Compound & Symmetry & Case & Theory & Remark & Result \\
\hline
YFe$_2$Co$_2$Si$_2$Ge$_2$Te & I4mm, tetragonal & - & ML-GGA-PBEsol & - & G 78 GPa \\
La-Cu-Al compound La$_3$CuAl$_4$ & Pmmn, orthorhombic & - & ML-r²SCAN & - & estimated energy gap 0.00 eV \\
VPO$_4$·2H$_2$O(111) & P2$_1$/c, monoclinic & - & ML-r²SCAN & - & IP 5.40 eV \\
Zn$_3$Mo$_2$O$_9$ (zinc molybdenum oxide) & P2$_1$/m, monoclinic & hydrogen interstitial & ML-DD-RSH-CAM & further charges may be stable & acceptor level (0/-) above E$_v$ 5.63 eV \\
K$_3$TaV$_3$WS$_{13}$ & Imm2, orthorhombic & - & ML-HSE & - & estimated energy gap 1.40 eV \\
Sr$_2$TiO$_4$(001)/CuAu(101) interface & - & - & ML-r2SCAN+rVV10 with HSE06 band edges & - & Schottky barrier Φ$_n$ 1.23 eV \\
Sn6Te5Mo2Se17 & P2/m & - & ML-r2SCAN+rVV10 & - & enthalpy of formation -0.31 eV atom⁻¹ \\
Th-Sc-Zn compound Th$_5$Sc$_5$Zn$_2$ & P6$_3$, hexagonal & - & ML-r²SCAN & - & incompressibility 57 GPa \\
Mn-Cr compound MnCr$_2$ & P6$_3$/mmc, hexagonal & (20$\bar{2}$3) slab & ML-r2SCAN+rVV10 & - & surface energy per unit area 2.89 J/m^2 \\
CuMg$_2$AlSe$_4$ (copper magnesium aluminum selenide) & I$\bar{4}$, tetragonal & - & ML-HSE & - & estimated energy gap 2.72 eV \\
amorphous Bi57La19Hf16Nb8 oxide & - & - & ML-r²SCAN & a learned potential made the glass & static dielectric constant 24.3 \\
Ra$_2$O (radium oxide) & P$\bar{3}$m1, trigonal & (01$\bar{1}$1) slab & ML-r2SCAN+D4 & - & surface energy per unit area 0.26 J/m^2 \\
interface of InP$_{0.375}$As$_{0.625}$ with MgTe$_{0.5625}$S$_{0.4375}$ (substrate: InP(001)) & - & - & ML-HSE06 with spin–orbit coupling & this method failed a lab check & VBM of InAs$_{0.625}$P$_{0.375}$ relative to MgS$_{0.4375}$Te$_{0.5625}$ 0.67 eV \\
Ta$_8$Pt$_2$C$_7$ (tantalum platinum carbide) & P4/mmm, tetragonal & - & ML-r²SCAN & - & G 148 GPa \\
La$_4$RhO (lanthanum rhodium oxide) & F$\bar{4}$3m, cubic & O and Rh on each other's sites, charge: 0 & ML-r²SCAN & - & defect formation energy E$_{form}$ of a closely spaced antisite pair 1.53 eV \\
Mg$_3$B$_6$O$_{11}$F$_2$ & P2$_1$, monoclinic & - & ML-r²SCAN & - & high-frequency relative permittivity 2.59 \\
GeTe & Pnma & Sb on Ge's site & ML-r2SCAN+rVV10 with HSE06 band edges & further charges may be stable & donor level (+/0) above E$_v$ 0.49 eV \\
MgSi$_2$S$_4$(0001) & R$\bar{3}$m, rhombohedral & - & ML-r2SCAN+rVV10 & - & surface energy per unit area 0.13 J/m^2 \\
Ta on BP(110) & - & - & ML-r²SCAN & - & interface energy per unit area 0.64 J/m^2 \\
MgO$_2$H$_2$(0001) covered by NiAl(110) & - & - & ML-r2SCAN+rVV10 & this method failed a lab check & work of separation 0.32 J/m^2 \\
P63/mmc MoTe2(0001) on Cmce LaOS(110), fit 2 & - & - & ML-r2SCAN+rVV10 & this method failed a lab check & work of separation 0.37 J/m^2 \\
Pd(001) on MgTiO3(0001) (ilmenite structure) & - & - & ML-r2SCAN+rVV10 & this method failed a lab check & work of separation 1.04 J/m^2 \\
Ti-Pd compound TiPd$_2$ & P$\bar{1}$, triclinic & - & ML-r²SCAN & - & Drude plasma frequency 3.15 eV \\
(100)-oriented K2 O2 Pt1 Rb1 surface & Pnnm, #58 & - & ML-r²SCAN & - & surface energy per unit area 0.34 J/m^2 \\
CdGeAsP(010) & Cc, monoclinic & - & ML-r2SCAN+rVV10 & - & surface energy per unit area 0.77 J/m^2 \\
ScV$_2$Sb$_2$ (scandium vanadium antimonide) & Immm, orthorhombic & (001) slab & ML-r²SCAN & - & surface energy per unit area 0.79 J/m^2 \\
interface of LaIn$_{0.75}$Al$_{0.25}$O$_3$ with YIn$_{0.75}$Sc$_{0.25}$O$_3$ (substrate: Sr$_{0.5}$Ca$_{0.5}$HfO$_3$(001)) & - & - & an ML model of a dielectric-dependent hybrid with spin–orbit coupling & this method failed a lab check & CBM of YSc$_{0.25}$In$_{0.75}$O$_3$ relative to LaAl$_{0.25}$In$_{0.75}$O$_3$ -0.08 eV \\
SiSnBiSbH$_7$(1$\bar{1}$0) & P1, triclinic & from the bulk band edges & ML-r²SCAN & - & IP 4.97 eV \\
zinc aluminum selenide & I$\bar{4}$2m, tetragonal & antisite zinc on the aluminum sublattice, at the chemical potential limit most favorable to the defect & ML-r2SCAN with HSE06 band edges & further charges may be stable & midgap formation energy -0.08 eV \\
SrTi2SnO6 & Pmc21 & (130) surface & ML-r²SCAN & - & surface energy per unit area 0.90 J/m^2 \\
PrFe3N4 & P-43m & (111) surface & ML-r²SCAN & - & surface energy per unit area 1.21 J/m^2 \\
Rh$_3$S$_8$ (rhodium sulfide) & R$\bar{3}$, rhombohedral & - & ML-r²SCAN & - & Drude plasma frequency 1.91 eV \\